Calculated results with some random noise added

At the approximate hybrid DFT (HSE06) level, Ga on the Al site next to Ca on the Al site in corundum (Al$_{2}$O$_{3}$) (remark: some electrons of Ca_Al–Ga_Al(-3) may be the host's own) shows a trap level E$_{t}$ − E$_{v}$ (-/3-) of 7.53 eV.